Estimated by a model fitted to DFT

BaHI (001) (P4/nmm) with a MgSe2 (100) (Pa-3) overlayer
functional: ML-predicted r²SCAN+rVV10
W_sep: 0.54 J/m²

K2PtCl6 (100) (Fm-3m) with a SrZrN2 (10-14) (R-3m) overlayer
functional: ML-predicted r²SCAN+rVV10
W_sep: 0.97 J/m²

K (110) deposited on zircon-type YPO4 (100)
functional: ML-predicted r²SCAN+rVV10
remark: this method failed a lab check: a work of adhesion's change between two substrates
W_sep: 0.6 J/m²

Sr (111) deposited on rock salt-type KBr (001)
functional: ML-predicted r²SCAN+rVV10
remark: this method failed a lab check: a work of adhesion's change between two substrates
W_sep: 0.22 J/m²

ZnGeP2 (110) (I-42d) with an Al (100) (Fm-3m) overlayer
functional: ML-predicted r²SCAN+rVV10
remark: this method failed a lab check: work of separation
W_sep: 1.28 J/m²

Nb3Sn (111) (Pm-3n) with an Ir (110) (Fm-3m) overlayer
functional: ML-predicted r²SCAN+rVV10
W_sep: 6.16 J/m²

Bi2O2Se (112) (I4/mmm) with a SrIn2O4 (100) (Pnma) overlayer
functional: ML-predicted r²SCAN+rVV10
W_sep: 1.54 J/m²

PbTiO3 (100) (P4mm) with a TiAl (110) (P4/mmm) overlayer
functional: ML-predicted r²SCAN+rVV10
remark: this method failed a lab check: work of separation
W_sep: 2.38 J/m²

Sc2S3 (001) (Fddd) with a Cs (110) (Im-3m) overlayer
functional: ML-predicted r²SCAN+rVV10
remark: this method failed a lab check: work of separation
W_sep: 0.74 J/m²

WTe2 (001) (Pmn21) with a LaGa2 (10-12) (P6/mmm) overlayer
functional: ML-predicted r²SCAN+rVV10
W_sep: 0.96 J/m²

Fm-3m CoSi2(111) on I4/mcm Mo5Ge3(110)
functional: ML-predicted r²SCAN+rVV10
W_sep: 3.49 J/m²

CaGeN2 (001) (I-42d) with a CoSi2 (110) (Fm-3m) overlayer
functional: ML-predicted r²SCAN+rVV10
remark: this method failed a lab check: work of separation
W_sep: 2.51 J/m²

Pd2Si (10-10) (P-62m) with a CaAg (010) (Cmcm) overlayer
functional: ML-predicted r²SCAN+rVV10
W_sep: 2.24 J/m²

P6/mmm TiB2(0001) on F-43m TbNiSb(100)
functional: ML-predicted r²SCAN+rVV10
remark: this method failed a lab check: work of separation
W_sep: 3.29 J/m²

AgMg (110) deposited on Si-terminated FeSi-type CoSi (111)
functional: ML-predicted r²SCAN+rVV10
remark: this method has passed no lab check, and failed one on pairs that react
W_sep: 2.52 J/m²

CaZrO3 (001) (Pnma) with a NaErS2 (10-14) (R-3m) overlayer
functional: ML-predicted r²SCAN+rVV10
W_sep: 0.86 J/m²

Pm-3m PaIr3(111) on R-3m MgB9N(0001)
functional: ML-predicted r²SCAN+rVV10
remark: this method failed a lab check: work of separation
W_sep: 5.26 J/m²

P-6m2 MoC(10-10) on Pm-3m RuAl(111)
functional: ML-predicted r²SCAN+rVV10
W_sep: 4.83 J/m²

P63/mmc LiO(10-12) on I4/mmm Ba2PbO4(001)
functional: ML-predicted r²SCAN+rVV10
W_sep: 1.15 J/m²

SrMg2Sb2 (0001) (P-3m1) with a Cd (0001) (P63/mmc) overlayer
functional: ML-predicted r²SCAN+rVV10
remark: this method failed a lab check: work of separation
W_sep: 0.73 J/m²

Th (111) (Fm-3m) with a LaB6 (111) (Pm-3m) overlayer
functional: ML-predicted r²SCAN+rVV10
W_sep: 2.27 J/m²

Pm-3n V3Si(110) on F-43m ZnS(110)
functional: ML-predicted r²SCAN+rVV10
remark: this method failed a lab check: work of separation
W_sep: 2.52 J/m²

ZrN (100) (Fm-3m) with an InTe (111) (Fm-3m) overlayer
functional: ML-predicted r²SCAN+rVV10
W_sep: 1.25 J/m²

BaWO4 (001) (I41/a) with a NaBr (110) (Fm-3m) overlayer
functional: ML-predicted r²SCAN+rVV10
W_sep: 0.41 J/m²

Fd-3m YNi2(100) on Immm Ti3B4(001)
functional: ML-predicted r²SCAN+rVV10
W_sep: 3.3 J/m²

HfSe3 (001) (P21/m) with an Y4C5 (010) (Pbam) overlayer
functional: ML-predicted r²SCAN+rVV10
remark: this method failed a lab check: work of separation
W_sep: 1.86 J/m²

TaNi2 (001) (I4/mmm) with an IrO2 (101) (P42/mnm) overlayer
functional: ML-predicted r²SCAN+rVV10
W_sep: 3.5 J/m²

Ti5Se4 (100) (I4/m) with a Nb (100) (Im-3m) overlayer
functional: ML-predicted r²SCAN+rVV10
W_sep: 2.34 J/m²

Y2C (0001) (R-3m) with a NbIr (100) (P4/mmm) overlayer
functional: ML-predicted r²SCAN+rVV10
W_sep: 3.73 J/m²

FeNi3 (110) (Pm-3m) with a Ni3Sn4 (001) (C2/m) overlayer
functional: ML-predicted r²SCAN+rVV10
W_sep: 2.99 J/m²

YB4 (001) (P4/mbm) with a TiAl (001) (P4/mmm) overlayer
functional: ML-predicted r²SCAN+rVV10
W_sep: 5.42 J/m²

Ba3Nb2O8 (0001) (R-3m) with a RbDyO2 (0001) (R-3m) overlayer
functional: ML-predicted r²SCAN+rVV10
W_sep: 0.74 J/m²